Surrogate-model predictions

We ran ML-predicted r2SCAN+rVV10 on I4/mmm HfH2(101) on Cmcm YGe(111) and found that its interface separation energy is 1.77 J/m^2.

When P21/c TlAsS2(001) on Pm-3m CsPbBr3(100) is calculated with ML-predicted r2SCAN+rVV10, the interface separation energy is 0.4 J/m^2.

When NaCl-type InTe(110) on top of hexagonal Zn(10-10) is calculated with ML-predicted r2SCAN+rVV10, the interface separation energy is 0.77 J/m^2.

When Fm-3m ThN(100) on P63/mcm Ta5N6(0001) is calculated with ML-predicted r2SCAN+rVV10, the interface separation energy is 2.19 J/m^2.